IrLuCs3F16 (I4/mmm, tetragonal) by ML-r²SCAN => band gap pressure coefficient -32 meV/GPa